Surrogate-model predictions

monoclinic HfO2 [#14], (Li_Hf + Mn_Hf) complex | ML-DFT-HSE06 (remark: shallow levels aren't counted) | transition level above valence band (-3/-4): 2.62 eV
alpha-Al2O3 [#167], (As_Al + C_i) complex | ML-predicted DFT-HSE06 (remark: shallow levels aren't counted) | transition level above valence band (0/-1): 5.22 eV
A-La2O3, (Y_La + N_i) complex | surrogate DFT-HSE06 | binding energy (positive if they attract) (between neutral defects): 0.18 eV
monoclinic ZrO2 [#14], (C_Zr + F_O) complex | estimated DFT-HSE06 | binding energy (positive if they attract) (C_Zr(+1) + F_O(+1) → C_Zr–F_O(+2)): 0.51 eV
HfZrO4 [#7], (La_Hf + Zn_Hf) complex, an ordered alloy | ML-predicted DFT-HSE06 (remark: shallow levels aren't counted) | transition level below conduction band (-1/-3): 3.98 eV
InGaZnO4 [P2/m], Nb on Zn's site next to Sc on Zn's site, an ordered alloy | ML-estimated DFT-HSE06 | binding energy (positive if they attract) (Nb_Zn(+2) + Sc_Zn(+1) → Nb_Zn–Sc_Zn(+3)): -0.45 eV
GaAs [F-43m], W migration by the vacancy mechanism, zinc-blende, on Ga's site, paired with a vacancy of Ga, charge -2 | ML-predicted DFT-HSE06 | migration barrier: 2.31 eV
β-Si3N4, (O_N + K_i) complex | ML-predicted DFT-HSE06 | binding energy (positive if they attract) (between neutral defects): 3.16 eV
4H-SiC, (F_C + Mg_Si) complex | ML-predicted DFT-HSE06 | binding energy (positive if they attract) (F_C(+1) + Mg_Si(-2) → F_C–Mg_Si(-1)): 2.83 eV
bixbyite Sc2O3, (C_O + Zn_Sc) complex | ML-DFT-HSE06 (remark: shallow levels aren't counted) | transition level above valence band (+3/+1): 3.14 eV
wurtzite AlN [P63mc], Li on Al's site next to W on Al's site | ML-predicted DFT-HSE06 (remark: shallow levels aren't counted) | transition level above valence band (+2/+1): 0.68 eV
fluorite-type CaF2, sulfur hopping between interstitial positions, q = 0 | ML-estimated DFT-HSE06 | migration barrier: 0.64 eV